Surrogate-model predictions for real and hypothetical materials

ML-HSE06 + SOC gives the AlPSb (Sb content 18.75%)–InAlP (In content 50%) heterointerface, pseudomorphic on InP(001) (remark: this method failed a lab check) a conduction-band edge of In$_{0.5}$Al$_{0.5}$P above that of AlP$_{0.8125}$Sb$_{0.1875}$ of 0.3 eV. ML-HSE06 + SOC predicts that Cd0.8125Mg0.1875S0.8125Te0.1875/In0.1875Al0.75Ga0.0625As on InP(001) (remark: this method failed a lab check) has a conduction-band edge of In$_{0.1875}$Al$_{0.75}$Ga$_{0.0625}$As above that of Cd$_{0.8125}$Mg$_{0.1875}$S$_{0.8125}$Te$_{0.1875}$ of 0.7 eV.